# Surrogate-model predictions for possibly hypothetical materials (not simulated directly)

Formula; Symmetry; Functional; rms band velocity at the Fermi level [×10⁵ m/s]
Y4Li2F; Imma; ML-r2SCAN meta-GGA; 2.0
TmAg2Cd; Fm-3m; ML-r2SCAN meta-GGA; 7.2
CuSn3Y2Ge4; P-4m2; ML-r2SCAN meta-GGA; 7.1
Fe5Cr10Al3B6Se6; P63/mmc; ML-r2SCAN meta-GGA; 1.6